Fe5Ni4Pt [#1] was studied in ML-DFT-r2SCAN, where its plasma energy equals 5.30 eV. Within an ML model of a learned potential, amorphous S39Se27Ga15As12Ge7 is found to have a ρ_mass of 3.56 g/cm^3. amorphous Te81Si11Ga8 was studied in ML-r2SCAN+D3 (remark: a learned potential made the glass), where its predicted bandgap without tail states equals 1.00 eV. Within ML-DFT-r2SCAN, Nb3Ag2 [#83] is found to have a predicted band-gap energy of 0.00 eV. Mg5Ta4O15 [#143] was studied in ML-DFT-r2SCAN, where its electron band mass equals 2.8 mₑ. Within ML-DFT-r2SCAN, Th4As3S [P2/c] is found to have a formation energy of -1.71 eV atom⁻¹. hexagonal Si3N4 (0001) covered by NaTl-type LiGa (111) was studied in ML-r2SCAN+rVV10 (remark: this method failed a lab check), where its W_sep equals 2.47 J/m2. Within ML-DFT (LDA), Sr3Nb6W2N4O18 [#42] is found to have a K0 of 160 GPa. BeSiP2 [I-42d] was studied in ML-DFT-r2SCAN, where its static εr equals 9.8. Within ML-r2SCAN+rVV10, orthorhombic MoO3 (100) covered by B2 TbMg (110) (remark: this method failed a lab check) is found to have a W_sep of 4.69 J/m2. A missing scandium atom (v_Sc) in Sc4Ga2O9 [#14] was studied in ML-r2SCAN with HSE06 band edges (remark: further charges may be stable), where its E(+/0) - E_VBM equals 1.38 eV. CsBiHgSe3 [Cmcm] was studied in ML-HSEsol, where its electronic contribution to the dielectric constant equals 8.4. Within ML-DFT-PBEsol, Lu5GeW3S8 [#87] is found to have a K0 of 102 GPa. Within ML-PBEsol+U, MnMoF6 [#2] (remark: without LO-TO splitting) is found to have a highest optical phonon frequency at Γ of 607 cm-1. Ca8Zn7As6S6 [#6] was studied in ML-DD-r2SCANH with spin-orbit coupling, where its predicted band-gap energy equals 1.65 eV. Scandium on the nitrogen site (Sc_N) in ScAl7N8 [#156] was studied in ML-r2SCAN with HSE06 band edges (remark: further charges may be stable), where its E(+/0) - E_VBM equals 3.57 eV. the single-layer HfS2/Ti (10-10) interface was studied in ML-r2SCAN+rVV10, where its rigid work of separation equals 3.45 J/m2. Within ML-DFT-r2SCAN, CsEuZnO3 [#63] is found to have an electron band mass of 12.6 mₑ. Within ML-r2SCAN+rVV10, Ge13H10F3Nb3O2 [#2] is found to have an electron band mass of 1.31 mₑ. Within ML-r2SCAN+rVV10, the (110) surface of K5Cs3O [Immm] is found to have a surface energy σ of 0.10 J/m2. Within ML-DFT-r2SCAN, UNiGe2 [#129] is found to have a formation energy of -0.48 eV atom⁻¹. The (111) surface of Ca12Bi4N3S [Cmcm] was studied in ML-r2SCAN+rVV10, where its work function equals 2.94 eV. Within ML-r2SCAN+U, RbAl7Ni7Bi8TeO48 [Cmm2] is found to have a formation energy of -1.57 eV atom⁻¹. the single-layer PdS2/NbS2 interface was studied in ML-r2SCAN+rVV10, where its rigid work of separation equals 0.31 J/m2. Within ML-DFT-HSE06, a MnTe(10-10) slab [#186] (from the bulk band edges) is found to have an ionization energy of 6.43 eV. a Lu2TaH2(211) slab [#127] was studied in ML-DFT-r2SCAN, where its surface energy σ equals 1.49 J/m2. Within ML-HSE06 + SOC, In0.5Ga0.5P/Al0.1875In0.8125As on In0.96Ga0.04P(110) (remark: this method failed a lab check) is found to have a ΔEv (In0.5Ga0.5P relative to Al0.1875In0.8125As) of -0.37 eV. Within ML-DFT-r2SCAN, Rh4Zn3Sb [I4/mmm] is found to have a predicted band-gap energy of 0.00 eV. Within an ML model of the study of a defect (r2SCAN+rVV10, against HSE06's band edges), a zinc interstitial defect (Zn_i) in As2Te2Se [#166] (remark: further charges may be stable) is found to have a defect formation energy at mid-gap under the most favorable growth conditions of 1.58 eV. Ti5MoC2N4 [#160] was studied in ML-DFT-HSE06, where its predicted band-gap energy equals 0.00 eV. Within ML-DFT-r2SCAN, MgNb3Hf9N14 [#146] is found to have a K0 of 269 GPa. SrAlSiO4(OH) [#19] (at T = 300 K) was studied in ML-DFT-r2SCAN, where its κ_lat without phonon-isotope scattering equals 5.6 W/mK.